{"compound": "orthorhombic CaLaAl", "space_group": "Pbcm", "method": "ML-r²SCAN", "room-temperature resistivity [micro-ohm cm]": 147}
{"compound": "osmium (0001) on a zinc aluminate (001) (spinel type) substrate", "method": "ML-r2SCAN+rVV10", "remark": "this method failed a lab check", "ideal work of separation [J m-2]": 1.09}
{"compound": "Cs2SrU2S7", "space_group": "I4/mmm", "method": "ML-HSEsol", "total (electronic + ionic) dielectric constant": 17.2}
{"compound": "rhombohedral Be2Ga3BO8", "space_group": "R3", "method": "ML-HSE06", "optical permittivity ε_opt": 3.02}
{"compound": "monoclinic Y8As4Se3", "space_group": "C2/m", "method": "ML-r2SCAN+rVV10", "predicted band gap Eg [eV]": 0.00}
{"compound": "triclinic C12H13N3O5(001) slab", "space_group": "P-1", "system": "from the bulk band edges", "method": "ML-r²SCAN", "ionisation energy [eV]": 5.73}
{"compound": "C15 Laves phase BaPt2", "method": "ML-PBEsol + spin-orbit coupling", "room-temperature resistivity [micro-ohm cm]": 33.8}
{"compound": "β-Al1.25In0.5Ga0.25O3/β-Al0.75In0.25GaO3 on β-InGaO3(010)", "method": "an ML model of a dielectric-dependent hybrid + spin-orbit coupling", "remark": "this method failed a lab check", "valence band discontinuity ΔEv (positive if higher in β-Al1.25In0.5Ga0.25O3) [eV]": -0.20}
{"compound": "amorphous Ta95Cu5 oxide", "method": "ML-r2SCAN+rVV10", "remark": "a learned potential made the glass", "density [g cm⁻³]": 7.47}
{"compound": "ZnS", "space_group": "R3m", "system": "Mn on Zn's site", "method": "ML-r2SCAN with HSE06 band edges", "remark": "further charges may be stable", "transition level ε(0/-) measured from the VBM [eV]": 3.40}
{"compound": "monoclinic BaSrMoH6(20-1) slab", "space_group": "Cm", "method": "ML-r²SCAN", "surface energy γ [J m-2]": 0.47}
{"compound": "amorphous Hf44Sn33Fe23 oxide", "method": "ML-r2SCAN+rVV10", "remark": "a learned potential made the glass", "elastic modulus [GPa]": 129}
{"compound": "melt-quenched amorphous Al22.9Sc9.6Si9.2O40.8N17.5", "method": "an ML model of a learned potential", "density [g cm⁻³]": 3.12}
{"compound": "P63/mmc Mo2GaC(0001) on P63/mmc BaAgSb(0001)", "method": "ML-r2SCAN+rVV10 with HSE06 band edges", "remark": "this method failed a lab check", "φBn [eV]": 0.78}
{"compound": "tetragonal CaZrP2(101) slab", "space_group": "I4_1/amd", "method": "ML-r²SCAN", "surface energy γ [J m-2]": 0.97}
{"compound": "Zn2SnSiAs4", "space_group": "I-4", "method": "ML-r²SCAN", "total (electronic + ionic) dielectric constant": 14.1}
{"compound": "orthorhombic TlSc5Se4(105) slab", "space_group": "Immm", "method": "ML-r2SCAN+rVV10", "surface energy γ [J m-2]": 0.71}
{"compound": "crystalline NbW on an a-ZrO2 substrate", "method": "ML-r²SCAN", "remark": "a learned potential made the glass", "ideal work of separation with unrelaxed surfaces [J m-2]": 3.30}
{"compound": "monoclinic NaSc(TeO4)2", "space_group": "C2/m", "method": "ML-r²SCAN", "electron effective mass [m₀]": 0.60}
{"compound": "tetragonal La5ZnPdPt", "space_group": "I4/m", "method": "ML-HSE06", "predicted band gap Eg [eV]": 0.00}
{"compound": "scandium trialuminide (111) on an Al2SiO5 (001) (andalusite type) substrate", "method": "ML-r2SCAN+rVV10 with HSE06 band edges", "φBn [eV]": 3.00}
{"compound": "β-Al0.5In0.5GaO3/β-Al1.5Ga0.5O3 on β-AlGaO3(−201)", "method": "an ML model of a dielectric-dependent hybrid + spin-orbit coupling", "remark": "this method failed a lab check", "conduction band discontinuity ΔEc (positive if higher in β-Al1.5Ga0.5O3) [eV]": 1.29}
{"compound": "hexagonal Ba2GaLaO5", "space_group": "P-6m2", "method": "ML-r2SCAN+rVV10", "remark": "without LO-TO splitting", "ω_max(Γ) [1/cm]": 702}
{"compound": "melt-quenched amorphous Sn-Ga-W-O (cation ratio Sn:Ga:W = 62:33:5)", "method": "ML-r2SCAN+rVV10", "remark": "a learned potential made the glass", "density [g cm⁻³]": 6.28}